# Machine-learning estimates for known or invented materials (not first-principles results)

Calculations on the yttrium magnesium titanium oxide YMgTiO4 in Pnma, no. 62 with ML-r²SCAN yield a shear modulus μ of 77 GPa. With ML-r2SCAN+U, we obtain for the rubidium chromium fluoride RbCrF5 in Pmc21, no. 26 a hole effective mass mp* of 18 mₑ. With an ML model of a dielectric-dependent hybrid with spin–orbit coupling, we obtain for β-Al0.75In0.5Ga0.75O3/β-Al0.25In0.25Ga1.5O3 on β-Al0.25Ga1.75O3(010) (remark: this method failed a lab check) a conduction band step from β-Al0.75In0.5Ga0.75O3 to β-Al0.25In0.25Ga1.5O3 of 0.1 eV. With ML-r²SCAN, we obtain for TiVPdFe in F-43m an intraband plasma frequency of 3.7 eV. Calculations on the (10-14) face of copper nitride Cu6N in R-3m, no. 166 with ML-r²SCAN yield a specific surface energy of 1.3 J m-2. With ML-r²SCAN, we obtain for the scandium cobalt silicide Sc4Co3Si in Pm-3n, no. 223 a formation energy per atom of -0.4 eV/atom. With ML-HSE, we obtain for V on Zn's site in ZnMo2O7 in P21 (remark: further charges may be stable) a (+/0) level relative to the valence band maximum of 3.6 eV. Calculations on As1 Au3 Rh3 Te6 in P-3m1, no. 164 with ML-PBEsol with spin–orbit coupling yield a bulk resistivity at room temperature of 75 μΩ·cm. Calculations on a Zr (10-11)/NiO (100) stack with ML-r2SCAN+rVV10 with HSE06 band edges (remark: this method failed a lab check) yield a barrier height ΦBn of 2.2 eV. With ML-r²SCAN, we obtain for a dilute solid solution of cobalt in fcc silver a heat of solution ΔH_sol from the pure element of 1.2 eV. Calculations on C4H6O6 in Pbam with ML-r2SCAN+rVV10 yield an electron band mass of 3 mₑ. Calculations on TiAl(101) on HfSi2(101) (C49 structure) with ML-r2SCAN+rVV10 (remark: this method failed a lab check) yield a work of interfacial separation per unit area of 3.2 J m-2. With ML-r2SCAN+D4, we obtain for Sr2VO2N2H in Pnma a predicted band gap Eg of 3.0 eV. Calculations on a dilute solid solution of chromium in zirconium in P63/mmc, no. 194 with ML-r²SCAN yield a heat of solution ΔH_sol from the pure element of 0.8 eV. Calculations on Rb1 S3 Sb1 in Pmmn, no. 59 with ML-r²SCAN (remark: without LO-TO splitting) yield an ω_max(Γ) of 403 1/cm. With ML-r²SCAN, we obtain for TiNbSn intermetallic in Cmcm, no. 63 an incompressibility of 135 GPa.